Sb₂Ge₃Se₆ (No. 160) | ML-HSE06 with spin-orbit coupling | estimated bandgap energy: 0.00 eV